# Approximate values from a learned model for possibly hypothetical materials (not first-principles results)

ML-r2SCAN shifted to the HSE06 gap run on Ti8InSi15O47F [P1] finished: lowest photon energy with direct absorption coefficient α_dir ≥ 10 μm⁻¹ = 5.3 eV
ML-r2SCAN+U+rVV10 shifted to the HSE06 gap run on Te4H6ZnO6 [P2_1/c] finished: lowest photon energy with direct absorption coefficient α_dir ≥ 10 μm⁻¹ = 4.6 eV
ML-r2SCAN+U shifted to the HSE06 gap run on Bi5CoGa4O15 [P1] finished: lowest photon energy with direct absorption coefficient α_dir ≥ 10 μm⁻¹ = 3.9 eV
ML-r2SCAN+U shifted to the HSE06 gap run on Mg5MnO6 [C2/m] finished: lowest photon energy with direct absorption coefficient α_dir ≥ 10 μm⁻¹ = 6.6 eV
ML-r2SCAN+U shifted to the HSE06 gap run on LiCaCrF6 [P-31c] finished: lowest photon energy with direct absorption coefficient α_dir ≥ 10 μm⁻¹ = 8.4 eV
ML-r2SCAN+U shifted to the HSE06 gap run on Zn3Mn3Nb4O16 [P-1] finished: lowest photon energy with direct absorption coefficient α_dir ≥ 10 μm⁻¹ = 4.1 eV
ML-r2SCAN+U shifted to the HSE06 gap run on iron vanadium sulfide FeVS3 [Cm] finished: lowest photon energy with direct absorption coefficient α_dir ≥ 10 μm⁻¹ = 1.3 eV
ML-r2SCAN shifted to the HSE06 gap run on K2BaNa14Sr7O16 [P1] finished: lowest photon energy with direct absorption coefficient α_dir ≥ 10 μm⁻¹ = 4.7 eV
ML-r2SCAN shifted to the HSE06 gap run on calcium gallium oxide CaGa2O4 [P2_1] finished: lowest photon energy with direct absorption coefficient α_dir ≥ 10 μm⁻¹ = 5.6 eV
ML-r2SCAN shifted to the HSE06 gap run on cesium neodymium terbium telluride Cs2NdTbTe4 [R3m] finished: lowest photon energy with direct absorption coefficient α_dir ≥ 10 μm⁻¹ = 2.7 eV
ML-r2SCAN shifted to the HSE06 gap run on CsSb2F11 [P2_1/c] finished: lowest photon energy with direct absorption coefficient α_dir ≥ 10 μm⁻¹ = 8.1 eV
ML-r2SCAN+rVV10 shifted to the HSE06 gap run on O6H7AuN4 [P-1] finished: lowest photon energy with direct absorption coefficient α_dir ≥ 10 μm⁻¹ = 4.3 eV